Estimated by a model fitted to DFT

At the ML-estimated HSE06 level, a nearest-neighbor pair of a tungsten vacancy and substitutional bromine on the sulfur sublattice in 2H-WS2 (P63/mmc) (remark: shallow levels aren't counted) shows an energy of the -1/-2 transition below the conduction band bottom of 0.52 eV.
According to ML-estimated HSE06, the nearest-neighbour configuration of substitutional Re on the Hf site and Be on the Zr sublattice in HfZrO4 (Pc) (an ordered alloy) (remark: shallow levels aren't counted) has a -4/-5 charge-state transition energy above the VBM of 5.3 eV.
According to ML-r2SCAN, interstitial Ru diffusion in ZrO2 (P21/c) (monoclinic, charge 0) has a diffusion barrier of 2.57 eV.
At the estimated HSE06 level, the nearest-neighbour configuration of substitutional Si on the Al site and an interstitial Be atom in wurtzite AlN (remark: shallow levels aren't counted) shows an energy of the +3/+1 transition above the valence band top of 3.09 eV.
According to estimated HSE06, substitutional O on the Hf sublattice next to Si on the Hf site in monoclinic HfO2 has a reaction energy gain for O_Hf(-4) + Si_Hf(-2) → O_Hf–Si_Hf(-6) of -0.11 eV.
At the ML-estimated HSE06 level, As at a site normally held by S and the Ag_Zn substitutional defect on neighbouring sites in zinc-blende ZnS (F-43m) shows a binding energy (positive if they attract) (Ag_Zn(-1) + As_S(-1) → Ag_Zn–As_S(-2)) of -0.55 eV.
According to ML-estimated HSE06, Mo(Si) diffusing via V(Si) in charge state 0 in SiC (P63mc) (4H) has an activation energy for migration of 5.39 eV.
According to surrogate HSE06, the Mo_La-N_i pair in rhombohedral LaAlO3 has a binding energy (positive if they attract) (Mo_La(-2) + N_i(-1) → Mo_La–N_i(-3)) of 0.87 eV.
According to surrogate r2SCAN, mobile interstitial Cr [0] in C (diamond-cubic) has a diffusion barrier of 2.65 eV.
At the ML-estimated HSE06 level, a nearest-neighbor pair of an extra, interstitial O atom and Ga on the Ge site in germanium shows a binding energy for Ga_Ge(-1) + O_i(0) → Ga_Ge–O_i(-1) of 0.12 eV.
According to ML-predicted HSE06, interstitial hydrogen beside a sodium atom occupying a zinc site in crystalline InGaZnO4, with Ga and Zn ordered in rows (remark: shallow levels aren't counted) has a thermodynamic charge transition level (+1/0) from the valence band of 0.09 eV.
At the ML-predicted HSE06 level, Zr(i), q = +3 in SnO2 (P42/mnm) (rutile) shows a long-range migration barrier of 1.17 eV.
At the ML-estimated HSE06 level, a complex of copper replacing a beryllium atom and a Ta_Be substitution in wurtzite BeO shows a binding energy associated with Cu_Be(0) + Ta_Be(+2) → Cu_Be–Ta_Be(+2) of 1.41 eV.
According to ML-estimated HSE06, the nearest-neighbour configuration of Te occupying one N site and B on the Si sublattice in sinoite (Si2N2O) has an association energy for B_Si(-1) + Te_N(-1) → B_Si–Te_N(-2) of 0.14 eV.
According to ML-HSE06, C on N's site next to Y on Ga's site in wurtzite GaN has a binding energy (positive if they attract) (Fermi level at the conduction band's bottom) of -0.43 eV.
At the ML-HSE06 level, Cu on Al's site next to interstitial O in α-Al2O3 shows a pair binding energy at total charge 0 of 1.18 eV.